Q: What does ML-r²SCAN+rVV10 give for Cd₆BiTe₁₂As₂ [Pmm2]?
A: The hydrostatic bulk modulus is 35 GPa.

Task: estimate the ML-r²SCAN result for Zr₈TiNi₃O₄ [Cc].
Answer: lowest plasmon 15.6 eV

Task: estimate the ML-r²SCAN result for ScCo₂Si₂ [I4/mmm].
Answer: interband ε2 (1.25 eV) 24.2

Task: estimate the ML-r²SCAN result for Y₃AlVS₇ [P6₃].
Answer: estimated least direct gap slope with log volume 0.72 eV

Q: What does ML-r²SCAN give for Cs₂Cd₃Te₄ [P4₂/mcm]?
A: The Debye temperature is 139 K.

Task: estimate the ML-r²SCAN result for Pt₁₂Au₃Ag [P4/mmm].
Answer: states at Fermi level 1.02 per eV per atom

Task: estimate the ML-r²SCAN+U result for Fe₅Ni₄CoO₁₀ [C2/m].
Answer: density 6.37 g/cm³

Task: estimate the ML-r²SCAN+rVV10 result for LiCuMo₂Sb₄ [R3m].
Answer: lead of parallel spins over the best other order -1 meV per magnetic atom